1. SrSnNb4O12 (P-1), (1-13) surface, from the bulk band edges: ML-hybrid DFT (HSE06) ionization energy 6.9 eV
2. AsB6P5(11-20) slab (P3m1), from the bulk band edges: ML-DFT (r2SCAN) ionization energy 5.2 eV
3. MgZnPt2O6 (P1), (100) surface, from the bulk band edges: ML-hybrid DFT (HSE06) ionization energy 7.0 eV
4. O8V2W(100) slab (Cmm2), from the bulk band edges: ML-r²SCAN+rVV10 ionization energy 7.8 eV
5. Ba3SeTe2(10-10) slab (P-3m1), from the bulk band edges: ML-r²SCAN+rVV10 ionization energy 3.8 eV
6. La2NiO12Pb2Te2(01-12) slab (R-3), from the bulk band edges: ML-hybrid DFT (HSE06) ionization energy 6.1 eV
7. AlGeIrPtTe2(10-2) slab (P2_1/c), from the bulk band edges: ML-hybrid DFT (HSE06) ionization energy 5.1 eV
8. AuBa4LiO6(001) slab (Cmcm), from the bulk band edges: ML-hybrid DFT (HSE06) ionization energy 4.5 eV
9. BrN3Nd6S4(111) slab (Pca2_1), from the bulk band edges: ML-DFT (r2SCAN) (remark: 4f levels left out) ionization energy 4.6 eV
10. Ge3O12Sb4(100) slab (I-43d), from the bulk band edges: ML-hybrid DFT (HSE06) ionization energy 7.3 eV
11. BrFeO4S(010) slab (C2/c), from the bulk band edges: ML-hybrid DFT (HSE06) ionization energy 8.4 eV
12. As2F12Pd(001) slab (P-1), from the bulk band edges: ML-hybrid DFT (HSE06) ionization energy 11.4 eV
13. Hf2Na6O7(001) slab (P-1), from the bulk band edges: ML-hybrid DFT (HSE06) ionization energy 4.2 eV
14. Be3Cd2Si3Ge2As10 (Cc), (100) surface, from the bulk band edges: ML-hybrid DFT (HSE06) ionization energy 5.2 eV
15. AsNaS2(11-26) slab (R-3), from the bulk band edges: ML-hybrid DFT (HSE06) ionization energy 5.8 eV
16. BeCaO6Ti2(100) slab (Pmc2_1), from the bulk band edges: ML-DFT (r2SCAN) ionization energy 6.3 eV
17. InSb2Se(001) slab (P-1), from the bulk band edges: ML-hybrid DFT (HSE06) ionization energy 5.0 eV
18. X1-erbium monosilicate(100) slab, from the bulk band edges: ML-DFT (r2SCAN) (remark: 4f levels left out) ionization energy 6.3 eV
19. FeO6SnTi(10-1) slab (Cm), from the bulk band edges: ML-DFT (r2SCAN) ionization energy 7.2 eV
20. MnAs2F12 (P-1), (010) surface, from the bulk band edges: ML-r²SCAN+U+rVV10 ionization energy 9.4 eV
21. Al6Ge3O5Te10(01-1) slab (P-1), from the bulk band edges: ML-hybrid DFT (HSE06) ionization energy 5.8 eV
22. CuF4NO(10-1) slab (C2/m), from the bulk band edges: ML-hybrid DFT (HSE06) ionization energy 9.5 eV
23. Y2MgS4 (Cmc21), (100) surface, from the bulk band edges: ML-r²SCAN+rVV10 ionization energy 5.8 eV
24. CdCu2GeO2S2(100) slab (C2), from the bulk band edges: ML-r²SCAN+rVV10 ionization energy 4.8 eV